Approximate values from a learned model for possibly hypothetical materials (not simulated directly):

ML-DFT-r2SCAN run on crystalline RuHf/ZrO₂, interfacial oxygen 2 nm⁻² (remark: a learned potential made the glass; this method failed a lab check) finished: gate electrode EWF = 3.69 eV
ML-DFT-r2SCAN run on CaIr/HfSiO₄ (remark: a learned potential made the glass; this method failed a lab check) finished: gate electrode EWF = 3.73 eV
ML-DFT-r2SCAN run on crystalline Mo₃YN₄/Al₂O₃ (remark: a learned potential made the glass; this method failed a lab check) finished: gate electrode EWF = 3.46 eV
ML-DFT-r2SCAN run on CdPb/Al₂O₃, interfacial oxygen 7 nm⁻² (remark: a learned potential made the glass; this method failed a lab check) finished: gate electrode EWF = 5.04 eV
ML-DFT-r2SCAN run on crystalline MoScN₂/ZrO₂ (remark: a learned potential made the glass; this method failed a lab check) finished: gate electrode EWF = 3.66 eV
ML-DFT-r2SCAN run on crystalline TaW/Al₂O₃ (remark: a learned potential made the glass; this method failed a lab check) finished: gate electrode EWF = 4.17 eV
ML-DFT-r2SCAN run on W3Ir on amorphous HfO2 (remark: a learned potential made the glass; this method failed a lab check) finished: gate electrode EWF = 4.01 eV
ML-DFT-r2SCAN run on largely disordered Sc₃Cu/HfO₂ (remark: a learned potential made the glass; this method failed a lab check) finished: gate electrode EWF = 3.43 eV
ML-DFT-r2SCAN run on Mo3Ru on amorphous HfSiO4 (remark: a learned potential made the glass; this method failed a lab check) finished: gate electrode EWF = 4.21 eV
ML-DFT-r2SCAN run on largely disordered Lu3Nb on amorphous HfO2 (remark: a learned potential made the glass; this method failed a lab check) finished: gate electrode EWF = 3.38 eV
ML-DFT-r2SCAN run on Mo₃Zr/Al₂O₃, interfacial oxygen 2 nm⁻² (remark: a learned potential made the glass; this method failed a lab check) finished: gate electrode EWF = 3.96 eV
ML-DFT-r2SCAN run on Ta3Al on amorphous Al2O3 (remark: a learned potential made the glass; this method failed a lab check) finished: gate electrode EWF = 3.80 eV
ML-DFT-r2SCAN run on crystalline W3Ti on amorphous HfO2 (remark: a learned potential made the glass; this method failed a lab check) finished: gate electrode EWF = 3.87 eV
ML-DFT-r2SCAN run on Zr₃Ru/Al₂O₃ (remark: a learned potential made the glass; this method failed a lab check) finished: gate electrode EWF = 3.66 eV
ML-DFT-r2SCAN run on crystalline Cu₃W/HfSiO₄, interfacial oxygen 2 nm⁻² (remark: a learned potential made the glass; this method failed a lab check) finished: gate electrode EWF = 4.70 eV
ML-DFT-r2SCAN run on Mo₃Re/HfO₂, interfacial oxygen 2 nm⁻² (remark: a learned potential made the glass; this method failed a lab check) finished: gate electrode EWF = 4.09 eV
ML-DFT-r2SCAN run on TaMo/Al₂O₃ (remark: a learned potential made the glass; this method failed a lab check) finished: gate electrode EWF = 3.93 eV
ML-DFT-r2SCAN run on V₃Os/HfO₂ (remark: a learned potential made the glass; this method failed a lab check) finished: gate electrode EWF = 3.87 eV
ML-DFT-r2SCAN run on Ni3Fe on amorphous Al2O3 (remark: a learned potential made the glass; this method failed a lab check) finished: gate electrode EWF = 4.44 eV
ML-DFT-r2SCAN run on Ca₃Mg/Al₂O₃ (remark: a learned potential made the glass; this method failed a lab check) finished: gate electrode EWF = 3.27 eV
ML-DFT-r2SCAN run on crystalline Mo3WC4 on amorphous SiO2 (remark: a learned potential made the glass; this method failed a lab check) finished: gate electrode EWF = 4.27 eV
ML-DFT-r2SCAN run on MoSb/ZrO₂ (remark: a learned potential made the glass; this method failed a lab check) finished: gate electrode EWF = 4.48 eV
ML-DFT-r2SCAN run on LaV on amorphous HfO2 (remark: a learned potential made the glass; this method failed a lab check) finished: gate electrode EWF = 3.30 eV
ML-DFT-r2SCAN run on largely disordered Nb3Pt on amorphous ZrO2 with 2 O/nm² between them (remark: a learned potential made the glass; this method failed a lab check) finished: gate electrode EWF = 3.85 eV
ML-DFT-r2SCAN run on LuMo on amorphous ZrO2 with 2 O/nm² between them (remark: a learned potential made the glass; this method failed a lab check) finished: gate electrode EWF = 3.53 eV
ML-DFT-r2SCAN run on AuTc/HfO₂ (remark: a learned potential made the glass; this method failed a lab check) finished: gate electrode EWF = 4.56 eV
ML-DFT-r2SCAN run on Cu₃Hf/ZrO₂ (remark: a learned potential made the glass; this method failed a lab check) finished: gate electrode EWF = 3.87 eV
ML-DFT-r2SCAN run on OsPt/HfO₂, interfacial oxygen 7 nm⁻² (remark: a learned potential made the glass; this method failed a lab check) finished: gate electrode EWF = 5.99 eV
ML-DFT-r2SCAN run on Sb₃Hf/ZrO₂, interfacial oxygen 4.5 nm⁻² (remark: a learned potential made the glass; this method failed a lab check) finished: gate electrode EWF = 4.20 eV
ML-DFT-r2SCAN run on Mo₃Ru/HfO₂ (remark: a learned potential made the glass; this method failed a lab check) finished: gate electrode EWF = 3.93 eV
ML-DFT-r2SCAN run on AuHf/ZrO₂ (remark: a learned potential made the glass; this method failed a lab check) finished: gate electrode EWF = 3.73 eV
ML-DFT-r2SCAN run on largely disordered Hf₃Cu/HfO₂ (remark: a learned potential made the glass; this method failed a lab check) finished: gate electrode EWF = 3.56 eV